Surrogate-model predictions

P63/mmc MoSe2(0001) on Pnma GdScO3(001) | ML-predicted r2SCAN+rVV10 | interfacial work of separation: 0.42 J/m^2
film of hexagonal NiSb(10-10) on cubic CoSi2(110) | ML-predicted r2SCAN+rVV10 | interfacial work of separation: 1.79 J/m^2
Pm-3m TbHg(110) on I4/m Ti5Te4(110) | ML-predicted r2SCAN+rVV10 | interfacial work of separation: 1.38 J/m^2
Fm-3m Co2MnSi(110) on I4/mcm Cr5B3(001) | ML-predicted r2SCAN+rVV10 | interfacial work of separation: 5.18 J/m^2